{"formula": "SrxCa1−xSnO3 (x = 0.5)/strontium stannate heterostructure, (001) orientation, at the in-plane lattice constant of Ba0.5Pb0.5Hf0.25Sn0.75O3", "xc": "an ML model of a dielectric-dependent hybrid + SOC", "remark": "this method failed a lab check", "conduction band offset (SrSnO3 relative to Sr0.5Ca0.5SnO3) [eV]": -0.18}
{"formula": "non-crystalline (SiO2)0.728(Al2O3)0.235(TiO2)0.037", "xc": "ML-r2SCAN", "remark": "a learned potential made the glass", "formation energy E_f [eV per atom]": -2.98}
{"formula": "orthorhombic Ru2Si(100)/cubic strontium sulfide (100)", "xc": "ML-r2SCAN+rVV10 with HSE06 band edges", "remark": "this method failed a lab check", "barrier height ΦBn [eV]": 0.95}
{"formula": "Cs3PaF8", "sg": "R3c", "xc": "ML-r2SCAN", "bulk modulus B0 [GPa]": 24.3}